A fitted model's guesses for known or invented materials (not calculations)

Q: What does ML-DFT (r2SCAN) give for the (001) surface of ScIrAg (Cmcm)?
A: The electron work function is 4.06 eV.

Q: What does ML-DFT (r2SCAN) give for the (013) CaPdPt surface (Imma)?
A: The E_surf is 1.32 J/m².

Task: estimate the ML-r²SCAN+rVV10 with HSE06 band edges result for a P4/nmm SnO(001)/Ia-3 Y2O3(110) heterostructure.
Answer: hole barrier from the film into the substrate 2.31 eV

Q: What does ML-DFT (r2SCAN) give for the (221) MgGaNi2Ir3 surface (Fm-3m)?
A: The electron work function is 4.54 eV.

Task: estimate the ML-HSE06+SOC result for In0.4375Ga0.5625As0.1875P0.8125/GaAs0.8125P0.1875 on InP(001) (remark: this method failed a lab check).
Answer: electron barrier from the first layer into the second layer -0.10 eV

Task: estimate the ML-r²SCAN+rVV10 result for amorphous Ti-B-Ga-O (cation ratio Ti:B:Ga = 59:32:9) (remark: a learned potential made the glass).
Answer: formation energy per atom -2.94 eV atom⁻¹

Q: What does ML-r²SCAN with HSE06 band edges give for a lithium monovacancy in BaLi2GeS4 (P-1) (remark: further charges may be stable)?
A: The trap level E_t − E_v (0/-1) is 0.83 eV.

Q: What does ML-DFT (r2SCAN) give for Zr2Al5Cr3CuAu2 (P4/mmm)?
A: The predicted bandgap energy is 0.00 eV.

Q: What does ML-DFT (r2SCAN) give for ZnSnO3 (P2/c) (temperature: 300)?
A: The r2SCAN-BTE orientationally averaged lattice thermal conductivity at room temperature in the isotopically pure limit is 6.3 W/m·K.

Q: What does ML-HSE06+SOC give for ZnCdSe (Zn content 37.5%)/InAlAs (In content 25%) grown on GaAs(001) (remark: this method failed a lab check)?
A: The electron barrier from the first layer into the second layer is 0.73 eV.

Q: What does ML-r²SCAN+rVV10 give for Al3Sc(111) on Y2SiO5(001) (X2 oxyorthosilicate structure) (remark: this method failed a lab check)?
A: The interfacial cleavage energy is 1.08 J/m².

Q: What does ML-r²SCAN+rVV10 give for Pt2Si(101) with an Ag(111) overlayer (remark: this method failed a lab check)?
A: The interfacial cleavage energy is 2.27 J/m².